- HfO₂(110) (Pca2₁) covered by hexagonal Pt₂B(0001), fit 2: ML-r2SCAN+rVV10 with HSE06 band edges (remark: this method failed a lab check) n-SBH 2.88 eV
- Sr2Co3CuSn4 (P-4m2): ML-r²SCAN estimated electronic band gap 0.00 eV
- Mn₃Ge₂ (P4/mbm, #127), (211) surface plane: ML-GGA-PBEsol workfunction 4.58 eV
- RbPb₂P₅O₁₅ (Pc, #7): ML-r²SCAN static relative permittivity 11.5
- PtGa2 on 3C-SiC(001): ML-r2SCAN with HSE06 band edges (remark: this method failed a lab check) n-SBH 0.78 eV
- Li₃Ta₂Ag₃Te₈ (P-43m, #215), point defect Ag_Ta: ML-r2SCAN with HSE06 band edges (remark: further charges may be stable) donor level (1+/0) above Ev 0.24 eV
- ZrIr₂/ZnTe(110) contact: ML-r2SCAN with HSE06 band edges (remark: this method failed a lab check) n-SBH 0.92 eV
- YFe2Pd2 (I4/mmm), neutral Y vacancy, Y-rich: ML-r²SCAN defect formation enthalpy ΔHf 3.90 eV